formula, space group, case, functional, remark, result
amorphous Co47Ga41In12 oxide, -, -, ML-r2SCAN+rVV10, a learned potential made the glass, Young's modulus 107 GPa
LiNi2O4, "Imma, No. 74", "neutral vacancy on the O sublattice, O-rich growth conditions", ML-DFT-r2SCAN, -, E_f 1.85 eV
Rh with P in solid solution (600 K), -, -, ML-DFT-r2SCAN, -, Gibbs free energy of grain boundary segregation -1.48 eV
Zn3O2Se, "P-62m, No. 189", -, "ML-r2SCAN+rVV10, without spin-orbit coupling, over all directions", -, me* 0.171 m₀